Estimates from a network trained on simulations (not simulated directly):

Q: What does ML-r2SCAN+rVV10 give for Na2O (111) (Fm-3m) on top of Ge (100) (Fd-3m), coincidence cell 2 (remark: this method failed a lab check)?
A: The work of interfacial separation is 0.7 J m-2.

Q: What does ML-r2SCAN+rVV10 give for I4mm Pb2ZrTiO6(110) [perovskite (100)] on R-3m Bi2GeTe4(0001) (remark: this method failed a lab check)?
A: The work of interfacial separation is 0.4 J m-2.

Task: estimate the ML-r2SCAN+rVV10 result for TaBO4 (100) (I41/amd) on top of CuBS2 (103) (I-42d) (remark: this method failed a lab check).
Answer: work of interfacial separation 0.8 J m-2

Q: What does ML-r2SCAN+rVV10 give for I41/amd TiO2(101) on P-6m2 WC(10-10) (remark: this method failed a lab check)?
A: The work of interfacial separation is 0.9 J m-2.

Q: What does ML-r2SCAN+rVV10 give for Mo3Ge (100) (Pm-3n) on top of TiSi2 (010) (Cmcm) (remark: this method failed a lab check)?
A: The work of interfacial separation is 4.2 J m-2.

Q: What does ML-r2SCAN+rVV10 give for MgCl2 (0001) (P-3m1) on top of Y2O3 (110) (Ia-3), coincidence cell 2 (remark: this method failed a lab check)?
A: The work of interfacial separation is 0.3 J m-2.

Q: What does ML-r2SCAN+rVV10 give for WC (10-10) (P-6m2) on top of RbCl (100) (Fm-3m) (remark: this method failed a lab check)?
A: The work of interfacial separation is 0.3 J m-2.

Task: estimate the ML-r2SCAN+rVV10 result for Fm-3m NdN(100) on Fm-3m GeTe(111) (remark: this method failed a lab check).
Answer: work of interfacial separation 1.0 J m-2

Task: estimate the ML-r2SCAN+rVV10 result for Ag (100) (Fm-3m) on top of CaO2H2 (0001) (P-3m1) (remark: this method failed a lab check).
Answer: work of interfacial separation 0.4 J m-2

Task: estimate the ML-r2SCAN+rVV10 result for F-43m GaN(110) on Im-3 IrSb3(110) (remark: this method failed a lab check).
Answer: work of interfacial separation 1.4 J m-2

Q: What does ML-r2SCAN+rVV10 give for TmTl (110) (Pm-3m) on top of SnO (001) (P4/nmm) (remark: this method failed a lab check)?
A: The work of interfacial separation is 0.8 J m-2.

Q: What does ML-r2SCAN+rVV10 give for Fe3Si (111) (Fm-3m) on top of CaCd2P2 (0001) (P-3m1) (remark: this method failed a lab check)?
A: The work of interfacial separation is 2.4 J m-2.

Q: What does ML-r2SCAN+rVV10 give for PbS (111) (Fm-3m) on top of VB2 (10-12) (P6/mmm), coincidence cell 4 (remark: this method failed a lab check)?
A: The work of interfacial separation is 2.1 J m-2.

Q: What does ML-r2SCAN+rVV10 give for Pd5B2 (100) (C2/c) on top of BeSiAs2 (100) (I-42d) (remark: this method failed a lab check)?
A: The work of interfacial separation is 2.3 J m-2.

Task: estimate the ML-r2SCAN+rVV10 result for P63/mcm Y5Si3(10-10) on Pm-3m FeRh(110) (remark: this method failed a lab check).
Answer: work of interfacial separation 3.4 J m-2

Q: What does ML-r2SCAN+rVV10 give for Ia-3 In2O3(100) on Fm-3m ThO2(110), fit 2 (remark: this method failed a lab check)?
A: The work of interfacial separation is 2.0 J m-2.

Task: estimate the ML-r2SCAN+rVV10 result for Fm-3m PbTe(100) on Pnma GdGaO3(100) (remark: this method failed a lab check).
Answer: work of interfacial separation 0.6 J m-2

Q: What does ML-r2SCAN+rVV10 give for Ni3Si (110) (Pm-3m) on top of SrTiO3 (100) (Pm-3m), coincidence cell 4 (remark: this method failed a lab check)?
A: The work of interfacial separation is 2.3 J m-2.

Q: What does ML-r2SCAN+rVV10 give for NbPd3 (112) (I4/mmm) on top of TiO (20-1) (C2/m) (remark: this method failed a lab check)?
A: The work of interfacial separation is 2.9 J m-2.

Q: What does ML-r2SCAN+rVV10 give for Mg2Si (110) (Fm-3m) on top of InGa3N4 (010) (Cm) [wurtzite (11-20)] (remark: this method failed a lab check)?
A: The work of interfacial separation is 1.7 J m-2.

Q: What does ML-r2SCAN+rVV10 give for LiCl (100) (Fm-3m) on top of SrTiO3 (100) (Pm-3m) (remark: this method failed a lab check)?
A: The work of interfacial separation is 0.8 J m-2.

Task: estimate the ML-r2SCAN+rVV10 result for BaH2 (100) (Pnma) on top of Ca4Bi2O (001) (I4/mmm) (remark: this method failed a lab check).
Answer: work of interfacial separation 0.8 J m-2

Q: What does ML-r2SCAN+rVV10 give for BaAg5 (0001) (P6/mmm) on top of Ti (0001) (P63/mmc) (remark: this method failed a lab check)?
A: The work of interfacial separation is 2.9 J m-2.

Task: estimate the ML-r2SCAN+rVV10 result for SrSe (100) (Fm-3m) on top of AgCuS (110) (Cmcm), coincidence cell 2 (remark: this method failed a lab check).
Answer: work of interfacial separation 0.7 J m-2

Task: estimate the ML-r2SCAN+rVV10 result for Nd (0001) (P63/mmc) on top of PtSn (10-11) (P63/mmc) (remark: this method failed a lab check).
Answer: work of interfacial separation 3.3 J m-2

Q: What does ML-r2SCAN+rVV10 give for NiAl (110) (Pm-3m) on top of SrAl4O7 (100) (C2/c) (remark: this method failed a lab check)?
A: The work of interfacial separation is 0.8 J m-2.

Task: estimate the ML-r2SCAN+rVV10 result for MgMoN2 (0001) (P63/mmc) on top of Bi2Te3 (0001) (R-3m) (remark: this method failed a lab check).
Answer: work of interfacial separation 1.2 J m-2

Q: What does ML-r2SCAN+rVV10 give for P4/mmm TiAl(110) on I-42d CuGaSe2(101) (remark: this method failed a lab check)?
A: The work of interfacial separation is 1.7 J m-2.

Q: What does ML-r2SCAN+rVV10 give for Ti6O (0001) (P-31c) on top of SnO2 (110) (P42/mnm) (remark: this method failed a lab check)?
A: The work of interfacial separation is 4.7 J m-2.

Task: estimate the ML-r2SCAN+rVV10 result for PtCoO2 (01-12) (R-3m) on top of YScO3 (001) (Pnma) (remark: this method failed a lab check).
Answer: work of interfacial separation 2.0 J m-2

Task: estimate the ML-r2SCAN+rVV10 result for Ti2O (01-11) (P-3m1) on top of NaCl (100) (Fm-3m) (remark: this method failed a lab check).
Answer: work of interfacial separation 0.5 J m-2

Q: What does ML-r2SCAN+rVV10 give for I4/mmm KAgO(110) on F-43m InP(110) (remark: this method failed a lab check)?
A: The work of interfacial separation is 0.5 J m-2.